Estimates only: a machine-learned model predicted what each named method would give, and no value below is a calculation or measurement. Some random noise has been added.

Within ML-estimated HSE, the complex binding energy (neutral pair from neutral constituents, energy cost of separating the pair) for substitutional Ti neighboring substitutional Cr in diamond cubic Si comes to about 1.42 eV.
Applied to Ta on Ge's site next to interstitial Sc in zinc-blende SiGe (F-43m, an ordered alloy), ML-estimated HSE gives the Eb (isolated defects minus complex) for neutral defects as about 1.38 eV.
ML-estimated HSE | O-site N neighboring Ti-site Ru in rutile titanium dioxide (P42/mnm) | pair binding energy (neutral defects, positive if bound) | 1.58 eV
Going by ML-estimated HSE, the association energy (neutral pair from neutral constituents, > 0 is attractive) for Hf on Zn's site next to interstitial Nb in wurtzite ZnO (P63mc) should be about -0.7 eV.
With ML-estimated HSE, the E_bind (neutral pair from neutral constituents, positive = bound) for the complex formed by a lithium substitutional and an indium substitutional in Ge (germanium) is 1.3 eV.
If ML-estimated HSE is used for Br on Si's site next to interstitial Ni in diamond cubic Si (Fd-3m), the resulting E_b (positive = bound) for neutral pair from neutral constituents is about 1.37 eV.
In the ML-estimated r²SCAN description of the Te-on-Si substitution at the Si(100) face beneath a layer of TaC (rock salt) (remark: an idealized interface), the dopant segregation energy (best interface site relative to the semiconductor interior, negative if the interface is preferred) is -1.5 eV.
If ML-estimated r²SCAN is used for a single S atom replacing Ge at the plane of contact between Zr2Si (relaxed from COD 2310931) and Ge(111) (remark: an idealized interface), the resulting best-site segregation energy is -3.7 eV.
The value we adopt for the ML-estimated r²SCAN relaxed adhesion energy (work per area to split the interface, minimized over which surface keeps the impurity) of the Al(111)/MgB-terminated MgB2(10-14) (aluminium diboride type) interface with 3.9 C atoms per square nanometre (remark: not checked against measurements) is 2.0 J/m2.
